Learned estimates of DFT results for known or invented materials (not calculations):

With ML-r²SCAN with HSE06 band edges, we obtain for an In atom occupying a C lattice site in Mg2B24C (P-4n2) (at the defect's most favorable μ limit) (remark: further charges may be stable) a formation energy ΔE_f with the Fermi level at the center of the bandgap of 6.87 eV. With ML-r2SCAN, we obtain for Ga3In4N7 (P31) a shear modulus G of 76 GPa. With ML-r2SCAN, we obtain for the (031) surface of AlGaO3 (Imma) an E_vac − E_VBM of 7.39 eV. With ML-r2SCAN, we obtain for CdCaBr4 (I41/a) a lattice contribution to the thermal conductivity at 300 K (directional average, single isotope per element, r2SCAN + BTE) of 0.48 W/(m·K). Calculations on SrCN2 (P21/c) with ML-r2SCAN yield a static dielectric constant κ of 8.3. With ML-r2SCAN, we obtain for the (118) surface of AmBa4FrGeS5 (I-4m2) a workfunction of 2.14 eV. With ML-rev-vdW-DF2, we obtain for Mo3Zr4C2N2 (I4/mmm) an estimated energy gap of 0.00 eV. With an ML model of a dielectric-dependent hybrid+SOC, we obtain for the Sr0.5Pb0.5ZrO3–PbSnO3 heterointerface on SrTiO3(001) (remark: this method failed a lab check) a VBO (first layer − the second layer) of 0.49 eV. With ML-r²SCAN+rVV10, we obtain for melt-quenched amorphous As24In10S66 (remark: a learned potential made the glass) a Young's modulus of 18.6 GPa. Calculations on Al0.1875Ga0.8125As/Zn0.9375Mg0.0625S0.3125Se0.6875 on GaAs(001) with ML-HSE06+SOC (remark: this method failed a lab check) yield a CBO (second layer − the first layer) of -0.04 eV. Calculations on the (10-10) surface of Zr2MoC3 (P-3m1) with an ML model of the study of adsorption in HSE06 (starting from r²SCAN's structures) yield a HSE06 adsorption energy of H of -1.03 eV. Calculations on HgPbO2 (R-3m) with ML-HSE06 yield an estimated energy gap of 1.91 eV. Calculations on the interface between Os3Ni and a-Al2O3, interfacial oxygen 7 nm⁻² with ML-r2SCAN (remark: a learned potential made the glass) yield a rigid work of separation of 1.49 J m⁻². With ML-r²SCAN with HSE06 band edges, we obtain for CaGe on a BAs(110) substrate (remark: this method failed a lab check) an electron injection barrier of 1.46 eV. Calculations on Hf3FeSiB4Ir3 (C2) with ML-r2SCAN yield an estimated energy gap of 0.00 eV. With ML-r²SCAN+rVV10 with HSE06 band edges, we obtain for Au(111)/single-layer Bi2Te3 (remark: this method failed a lab check) an electron injection barrier of -0.60 eV.